Estimates for ideal, clean interfaces

We ran surrogate r²SCAN+rVV10 on LaPd3(100) (Pm-3m) on ZnSb2O6(100) (P4_2/mnm) (remark: this method failed a lab check: work of separation) and found that its ideal work of separation is 2.67 J/m².
When YAg(111) (Pm-3m) on AcOBr(001) (P4/nmm) is calculated with surrogate r²SCAN+rVV10 (remark: this method failed a lab check: work of separation), the ideal work of separation is 0.41 J/m².